Surrogate-model predictions

compound	method	remark	result
Ti-terminated 211 MAX-structured titanium tin carbide (0001) covered by chromium(110)	ML-estimated r²SCAN+rVV10	this method has passed no lab check, and failed one on pairs that react	interface separation energy 4.47 J/m²
Pm$\bar{3}$n V$_{3}$Sn(110) grown on I$\bar{4}$2m Zr$_{3}$GeO$_{8}$(001)	ML-estimated r²SCAN+rVV10	this method failed a lab check: work of separation	work of separation per unit area 2.88 J/m²